Surrogate-model predictions.

We ran ML-DFT (r2SCAN) on InPt2Np2 (P4/mbm, tetragonal) and found that its resistivity times mean free path is 23.2 ×10⁻¹⁶ Ω m².
When Sn4Ca12O3Se (Im-3m, cubic) is calculated with ML-r²SCAN+rVV10, the interband ε2 (2 eV) is 8.2.
When CoGa2Mg7La8 (C2/m, monoclinic) is calculated with ML-DFT (r2SCAN), the hydrostatic bulk modulus is 37 GPa.
When In2FeTa6 (P-62m, hexagonal) is calculated with ML-DFT (r2SCAN), the rms Fermi velocity is 3.63 ×10⁵ m/s.